Machine-learning estimates for real and hypothetical materials (not simulated directly).

ML-r2SCAN predicts that W$_{12}$RuPt$_{3}$ (Pmmm) has an interband ε2 (0.5 eV) of 112.

ML-r2SCAN predicts that CaSc$_{4}$Ag$_{4}$Pd$_{2}$ (P4/mmm) has an interband ε2 (0.5 eV) of 85.

ML-r2SCAN predicts that IrTcZnGa (F-43m) has an interband ε2 (0.5 eV) of 37.2.

ML-r2SCAN predicts that La$_{3}$Ag$_{2}$Al$_{9}$ (Immm) has an interband ε2 (0.5 eV) of 58.

ML-r2SCAN predicts that Sc$_{3}$Pd$_{4}$Si$_{4}$ (Pm) has an interband ε2 (0.5 eV) of 30.1.

ML-r2SCAN gives Y$_{3}$TiV$_{2}$ZnIr$_{3}$ (P4/mmm) an interband ε2 (0.5 eV) of 51.

ML-r2SCAN predicts that Y$_{3}$RhAg (C2/m) has an interband ε2 (0.5 eV) of 68.

ML-r2SCAN gives RuCo$_{2}$Ni (P4/mmm) an interband ε2 (0.5 eV) of 98.

ML-r2SCAN+rVV10 predicts that Ba$_{4}$PtN (P2/m) has an interband ε2 (0.5 eV) of 26.1.

ML-r2SCAN predicts that Ca$_{2}$IrC$_{2}$ (P-3m1) has an interband ε2 (0.5 eV) of 10.8.

ML-r2SCAN gives In$_{2}$Pd$_{2}$Sn$_{3}$ (C2/m) an interband ε2 (0.5 eV) of 84.

ML-r2SCAN gives Ru$_{6}$ScSi$_{5}$ (Immm) an interband ε2 (0.5 eV) of 23.8.

ML-r2SCAN gives Ba$_{4}$Mn$_{7}$Ga$_{2}$Fe$_{7}$ (P4/n) an interband ε2 (0.5 eV) of 43.7.

ML-r2SCAN predicts that Zr$_{3}$Sn$_{2}$Ag$_{3}$ (P-62m) has an interband ε2 (0.5 eV) of 42.3.

ML-r2SCAN predicts that Mg$_{5}$Zn$_{3}$GeAu$_{6}$ (Pmmn) has an interband ε2 (0.5 eV) of 124.

ML-r2SCAN predicts that Ag$_{5}$Zn$_{7}$ (C2/m) has an interband ε2 (0.5 eV) of 89.

ML-r2SCAN gives TmPtSi2 (Cmcm) an interband ε2 (0.5 eV) of 39.7.

ML-r2SCAN predicts that HfZn$_{15}$Ga$_{3}$Ni$_{5}$ (Imma) has an interband ε2 (0.5 eV) of 100.

ML-r2SCAN predicts that Sc5Cu2 (I4/mmm) has an interband ε2 (0.5 eV) of 60.

ML-r2SCAN gives Sr$_{4}$ScGaCu$_{4}$Si$_{4}$Ni$_{6}$ (R3) an interband ε2 (0.5 eV) of 53.

ML-r2SCAN+rVV10 predicts that Nd$_{3}$Mg$_{2}$Bi$_{3}$ (Cmcm) has an interband ε2 (0.5 eV) of 32.7.

ML-r2SCAN+rVV10 gives Ta$_{2}$MoSe$_{6}$ (C2/m) an interband ε2 (0.5 eV) of 13.3.

ML-r2SCAN predicts that W$_{3}$Pd (Pm-3n) has an interband ε2 (0.5 eV) of 113.

ML-r2SCAN gives Mg$_{2}$Ti$_{3}$Ag$_{10}$Ir$_{10}$ (P4/mmm) an interband ε2 (0.5 eV) of 73.

ML-r2SCAN predicts that Sr$_{12}$InSb$_{2}$Pd (P4/mmm) has an interband ε2 (0.5 eV) of 33.4.

ML-r2SCAN+rVV10 gives CaLaIr (R-3m) an interband ε2 (0.5 eV) of 45.2.

ML-r2SCAN gives NiPtAgCu (R3m) an interband ε2 (0.5 eV) of 73.

ML-r2SCAN+rVV10 predicts that In$_{5}$Bi$_{2}$ (C2/c) has an interband ε2 (0.5 eV) of 160.

ML-r2SCAN gives LaCuGeF (P4/nmm) an interband ε2 (0.5 eV) of 10.0.

ML-r2SCAN gives LaPdBCa (P4/nmm) an interband ε2 (0.5 eV) of 62.

ML-r2SCAN gives Pd4Pt4Cu (I4/mmm) an interband ε2 (0.5 eV) of 134.

ML-r2SCAN gives HfSbPb (P4/nmm) an interband ε2 (0.5 eV) of 29.4.